A fitted model's guesses (not calculations)

According to ML-r2SCAN+rVV10, ZrSi2(001) (Cmcm) on Sc2S3(001) (Fddd) (remark: this method failed a lab check) has an interface separation energy of 0.89 J/m2.
According to ML-r2SCAN+rVV10, NaTmS2(10-14) (R-3m) on SnS2(0001) (P-3m1), fit 2 (remark: this method failed a lab check) has an interface separation energy of 0.29 J/m2.
At the ML-r2SCAN+rVV10 level, YH2(111) (Fm-3m) on KCl(100) (Fm-3m) (remark: this method failed a lab check) shows an interface separation energy of 0.27 J/m2.
At the ML-r2SCAN+rVV10 level, R-3m Sr2NBr(10-14) on C2/m SrBi2O4(100) (remark: this method failed a lab check) shows an interface separation energy of 0.44 J/m2.
At the ML-r2SCAN+rVV10 level, Rh(111) (Fm-3m) on AlN(11-20) (P63mc) (remark: this method failed a lab check) shows an interface separation energy of 2.57 J/m2.
At the ML-r2SCAN+rVV10 level, LuS(100) (Fm-3m) on ZnAs2(100) (P21/c) (remark: this method failed a lab check) shows an interface separation energy of 1.00 J/m2.
According to ML-r2SCAN+rVV10, HfZrO4(001) (P21) [ferroelectric hafnia (100)] on HgCdO2(100) (C2/m) (remark: this method failed a lab check) has an interface separation energy of 1.24 J/m2.
At the ML-r2SCAN+rVV10 level, P6222 NbGe2(10-10) on F-43m AlP(110) (remark: this method failed a lab check) shows an interface separation energy of 1.63 J/m2.
At the ML-r2SCAN+rVV10 level, Cu3Sn(100) (Pmmn) on Mg4Ta2O9(0001) (P-3c1) (remark: this method failed a lab check) shows an interface separation energy of 0.65 J/m2.
At the ML-r2SCAN+rVV10 level, CaO(100) (Fm-3m) on TaP(103) (I41md), fit 3 (remark: this method failed a lab check) shows an interface separation energy of 0.78 J/m2.
According to ML-r2SCAN+rVV10, Pnma MgB4(001) on Fm-3m Cu(111) (remark: this method failed a lab check) has an interface separation energy of 2.91 J/m2.
At the ML-r2SCAN+rVV10 level, Fdd2 Au2O3(110) on P4/nmm WO3(001) (remark: this method failed a lab check) shows an interface separation energy of 0.97 J/m2.
At the ML-r2SCAN+rVV10 level, CuInO2(01-12) (R-3m) on Gd2O3(110) (Ia-3) (remark: this method failed a lab check) shows an interface separation energy of 1.25 J/m2.
According to ML-r2SCAN+rVV10, TiSi2(010) (Cmcm) on Li2CN2(100) (I4/mmm) (remark: this method failed a lab check) has an interface separation energy of 0.82 J/m2.
According to ML-r2SCAN+rVV10, Ca3PN(100) (Pm-3m) on ThIr5(0001) (P6/mmm) (remark: this method failed a lab check) has an interface separation energy of 3.01 J/m2.
At the ML-r2SCAN+rVV10 level, LaLuO3(100) (Pnma) on Hf5Ge3(10-10) (P63/mcm) (remark: this method failed a lab check) shows an interface separation energy of 2.56 J/m2.
According to ML-r2SCAN+rVV10, R-3m RbErS2(0001) on R-3m KTbS2(10-11) (remark: this method failed a lab check) has an interface separation energy of 0.50 J/m2.
According to ML-r2SCAN+rVV10, Pmmn Cu3Al(100) on Fm-3m InTe(100), fit 2 (remark: this method failed a lab check) has an interface separation energy of 1.24 J/m2.
At the ML-r2SCAN+rVV10 level, Nb(100) (Im-3m) on FeSe2(101) (Pnnm) (remark: this method failed a lab check) shows an interface separation energy of 3.19 J/m2.
At the ML-r2SCAN+rVV10 level, P63/mmc C(0001) on Fd-3m LuRh2(111) (remark: this method failed a lab check) shows an interface separation energy of 1.34 J/m2.
At the ML-r2SCAN+rVV10 level, ZrO2(100) (P42/nmc) on Cd2GeAs4(100) (Pnma) (remark: this method failed a lab check) shows an interface separation energy of 0.73 J/m2.
According to ML-r2SCAN+rVV10, ZrO2(110) (Fm-3m) on Te2SO7(010) (Pmn21) (remark: this method failed a lab check) has an interface separation energy of 0.32 J/m2.
At the ML-r2SCAN+rVV10 level, Sc2S3(001) (Fddd) on NdN(100) (Fm-3m) (remark: this method failed a lab check) shows an interface separation energy of 1.05 J/m2.
At the ML-r2SCAN+rVV10 level, RbI(100) (Fm-3m) on GdTaO4(001) (P2/c) (remark: this method failed a lab check) shows an interface separation energy of 0.41 J/m2.
At the ML-r2SCAN+rVV10 level, Pt(100) (Fm-3m) on Pb2OClF(001) (Cmme), fit 2 (remark: this method failed a lab check) shows an interface separation energy of 1.07 J/m2.
According to ML-r2SCAN+rVV10, Na(110) (Im-3m) on CoPt(001) (P4/mmm) (remark: this method failed a lab check) has an interface separation energy of 1.95 J/m2.
According to ML-r2SCAN+rVV10, TiO2(101) (I41/amd) on SrIn2P2(0001) (P63/mmc), fit 2 (remark: this method failed a lab check) has an interface separation energy of 0.99 J/m2.
According to ML-r2SCAN+rVV10, RbLaO2(0001) (R-3m) on CuInS2(110) (I-42d), fit 2 (remark: this method failed a lab check) has an interface separation energy of 0.32 J/m2.
According to ML-r2SCAN+rVV10, SrTiO3(100) (Pm-3m) on MgTe(11-20) (P63mc) (remark: this method failed a lab check) has an interface separation energy of 0.80 J/m2.
At the ML-r2SCAN+rVV10 level, Cs2TeCl6(110) (Fm-3m) on CdTe(110) (F-43m) (remark: this method failed a lab check) shows an interface separation energy of 0.20 J/m2.
At the ML-r2SCAN+rVV10 level, LaSe(100) (Fm-3m) on Li2CN2(101) (I4/mmm) (remark: this method failed a lab check) shows an interface separation energy of 0.48 J/m2.
According to ML-r2SCAN+rVV10, Ta2C(0001) (P-3m1) on LiO(10-10) (P63/mmc) (remark: this method failed a lab check) has an interface separation energy of 5.75 J/m2.